- a-(HfO2)0.802(Lu2O3)0.198: ML-r2SCAN with HSE06's shift (remark: a learned potential made the glass; this method failed a lab check) predicted Tauc gap 5.5 eV
- monolayer MoSi2N4 on Cr(110): ML-r2SCAN+rVV10 unrelaxed interfacial cleavage energy 1.0 J/m²